compound, space group, case, method, remark, result
I41/amd Sn(110) on P21/c Ba2TiO4(10-1), -, -, ML-r2SCAN+rVV10, this method failed a lab check, W_sep 0.8 J/m²
"junction between In0.4375Al0.5625As0.75Sb0.25 and ZnSe, pseudomorphic on InP(001)", -, -, ML-HSE06+SOC, this method failed a lab check, valence band lineup (In0.4375Al0.5625As0.75Sb0.25 measured from ZnSe) 0.8 eV
cubic perovskite thallium magnesium fluoride(100) surface, -, -, ML-r2SCAN meta-GGA, -, E_surf 0.5 J/m²
CaFe3Ti4O12, Im-3, "Fe and Ti on each other's sites, charge: 0", ML-r2SCAN+U, -, formation energy of a pair of neighbouring anti-site defects 0.9 eV
"Fm-3m HfN(100) on Fm-3m CaS(100), fit 2", -, -, ML-r2SCAN+rVV10, this method failed a lab check, W_sep 0.7 J/m²
V-Cr-Mn compound V3Cr2Mn, #123, "neutral missing manganese atom, μ_Mn at the Mn-rich limit", ML-r2SCAN meta-GGA, -, defect formation enthalpy ΔH_f 2.9 eV
SrTe2O7, P2/c, "neutral O vacancy, O-rich", ML-r2SCAN meta-GGA, -, defect formation enthalpy ΔH_f 1.4 eV
Ta2C on CdZnTe2(110), -, -, ML-r2SCAN with HSE06 band edges, this method failed a lab check, Schottky barrier to the conduction band 0.3 eV
C6CsF5, #63, -, ML-HSE06 hybrid DFT, -, electronic part of the relative permittivity (ε_el) 2.4
"junction between BaSnO3 and BaxSr1−xHfO3 (x = 0.5), pseudomorphic on KNbO3(001)", -, -, an ML model of a dielectric-dependent hybrid+SOC, this method failed a lab check, valence band lineup (BaSnO3 measured from Ba0.5Sr0.5HfO3) -0.2 eV
Sr2Ta6O15(PbO3)2, C2/m, -, ML-r2SCAN meta-GGA, without LO-TO splitting, top zone-centre optical mode 925 1/cm
BiSc3O6 (bismuth scandium oxide), #11, substitutional tellurium impurity at the scandium site, ML-r2SCAN with HSE06 band edges, further charges may be stable, (0/−1) defect level above the top of the valence band 2.9 eV
barytocalcite barium calcium carbonate, -, substitutional nitrogen impurity at the oxygen site, ML-HSE06 hybrid DFT, further charges may be stable, (+1/0) defect level above the top of the valence band 0.8 eV
"non-crystalline Se-As-Ge-P (31 at.% As, 24 at.% Ge and 7 at.% P, balance Se)", -, -, ML-r2SCAN+rVV10, a learned potential made the glass, formation energy per atom 0.0 eV per atom
1L-WSi2N4 contacted by NbN(100), -, -, ML-r2SCAN+rVV10, -, W_ad (unrelaxed) 0.6 J/m²
rhombohedral Ca2AsI(10-14) grown on rhombohedral KDyS2(0001), -, -, ML-r2SCAN+rVV10 with HSE06 band edges, 4f levels left out, valence band lineup (Ca2AsI measured from KDyS2) -0.4 eV